Estimates, from a fitted model

# ML-estimated E_g [eV]
Cs₂WSe₄: 2.05
Rb2TcI6: 1.34
RbCd₄In₅Se₁₂: 1.70
Na₃WFO₄: 5.07
EuNaSbSe3: 1.37
P-3m1 Sr₃Nb₂ZnO₉: 3.82
Mn₀.₁B₀.₉N: 4.09
Li2SrGe0.3Sn0.7S4: 3.16
Tl₃LaSe₆: 1.07
MgCrGaTe₄: 0.72
NaPrS3: 2.35
InTeAs3I10: 1.68
CaMg₁.₉Zn₀.₁N₂: 3.21
Na₂NbFe₃Ag₄O₁₀: 1.94
Rb₂PtBr₆ (rubidium hexabromoplatinate): 1.81
K₂PrGeSe₅: 2.18